Sr2Hf18AlSnP6S8 [Cmm2] / ML-r²SCAN+rVV10 / formation energy from the elements -1.42 eV per atom